In place of calculations or measurements, all entries below give a machine-learned model's estimate of what the named method would yield. Some random noise has been added.

In the case of In(101) on Al2O3(100) (β-gallia structure) with 1.3e15 C atoms per square centimetre between them (remark: not checked against measurements), the work of separation from ML-r2SCAN is 0.1 J/m2.
The ML-HSE06 data give the neutral-state binding energy for a single Al atom replacing Ge in the first coordination shell of a single vanadium interstitial in SiGe (F-43m) as 1.72 eV.
Question: For CoAl(110) on Mo-ended Mo3Si(001) (A15 structure) with O at a coverage of 0.17 ML where the two meet (remark: this method has passed no lab check, and failed one on pairs that react), what is the work of adhesion (energy per area to part the interface into relaxed surfaces, leaving the impurity where the energy is lower) in ML-r2SCAN+rVV10? Answer: 2.89 J/m².
Based on ML-HSE06, the pair binding energy (neutral charge states, negative if unbound) for the nearest-neighbour pair of the Ti_Ga substitutional defect and one S atom in place of a host O atom in crystalline InGaZnO4, with Ga and Zn ordered in rows is estimated at about -0.5 eV.
[ML-HSE06] The binding energy (neutral pair relative to its separate neutral parts, positive if bound) for the 1NN complex of Y occupying one Ge site with Ti at an interstitial site in Ge (Fd-3m) is about 2.1 eV.
Turning to SiGe (F-43m) in which the V_Si defect has captured an extra Co atom between lattice sites, the ML-HSE06 pair dissociation energy (energy needed to split the neutral pair into isolated neutral defects) amounts to about 3.0 eV.
The pair stabilization energy (energy saved by combining two neutral defects into a neutral complex) for the As monovacancy and O at a site normally held by As side by side in zinc-blende AlAs, according to ML-HSE06, is 1.3 eV.
For the nearest-neighbour pair of the N interstitial and the Ba_Mo substitutional defect in MoS2 (P63/mmc), the pair dissociation energy (energy needed to split the neutral pair into isolated neutral defects) at the ML-HSE06 level of theory is about 2.2 eV.
Within the ML-HSE06 approximation, the total vacancy-dopant binding energy for a cluster of three Sn and one P substituted next to a vacancy in Ge (remark: all defects neutral) takes the value 2.8 eV.
Entry for the nearest-neighbour pair of interstitial Fe and As on a host lattice site in germanium: ML-HSE06 pair dissociation energy (energy needed to split the neutral pair into isolated neutral defects) = 0.51 eV.
As for the 1NN complex of one Cd atom in place of a host Ge atom with the Ag interstitial in germanium (remark: all defects neutral), the binding energy with ML-HSE06 comes out at 1.57 eV.
For the work of separation after relaxation of W(110)/LaAlO3(10-14) (rhombohedral perovskite structure) with S at an areal density of 6.2 nm^-2 between film and substrate (remark: not checked against measurements), ML-r2SCAN yields 0.2 J/m².
We consider an interstitial B atom held at the ZnV complex in Si (Fd-3m), for which the ML-HSE06 capture energy (drop in energy on adding one neutral interstitial to the neutral cluster) is 5.27 eV.
The ML-r2SCAN value of the segregation energy (best interface site versus semiconductor bulk, negative values favour pile-up) for one Ni atom in an interstitial position at the Si(001) face beneath a layer of ScGe (remark: an idealized interface) is about -1.4 eV.
The ML-HSE06 functional places the defect-pair binding energy for the Au_i defect as a nearest neighbour of Ag on a host lattice site in Ge (remark: all defects neutral) at 1.4 eV.
Entry for the Si vacancy next to the Fe_N substitutional defect in Si2N2O (Cmc21) (remark: all defects neutral): ML-HSE06 binding energy = about 7.2 eV.
For reference, the ML-r2SCAN interfacial work of separation (both surfaces relaxed, impurity retained by the one that binds it more strongly) for Nb-ended aluminium diboride-type NbB2(0001) coated with Al(111), with a sheet density of 1.7e14 O atoms per cm² at the boundary (remark: not checked against measurements) is 3.1 J/m².
For a system consisting of a layer of TiN(001) on a substrate of rutile-type OsO2(110) with 7.5 S atoms per square nanometre sandwiched between them (remark: not checked against measurements), the ML-r2SCAN relaxed separation energy per unit area is about 1.1 J/m2.
